A fitted model's guesses for possibly hypothetical materials.

| Formula | Symmetry | Theory | Remark | Result |
|---|---|---|---|---|
| TcPt gate electrode on amorphous HfO2 | - | ML-r2SCAN | a learned potential made the glass; this method failed a lab check | effective work function 4.60 eV |
| NbN(100)/ML PbI2 | - | ML-r2SCAN+rVV10 with HSE06 band edges | this method failed a lab check | electron barrier 0.09 eV |
| amorphous Ta0.7Y0.3O2.2 on monolayer WSe2 | - | ML-r2SCAN with hybrid band edges | a learned potential made the glass; this method failed a lab check | electron barrier 0.82 eV |
| Cs2RbNb3Si3O15 | P-1, #2 | ML-HSE06 | - | estimated band gap 4.80 eV |